{"compound": "BaxCa1−xHfO3 (x = 0.5)/PbHfO3 heterostructure, pseudomorphic on SrHf0.25Sn0.75O3(001)", "method": "an ML model of a dielectric-dependent hybrid with spin–orbit coupling", "remark": "this method failed a lab check", "conduction band discontinuity ΔEc (positive if higher in PbHfO3) [eV]": -1.33}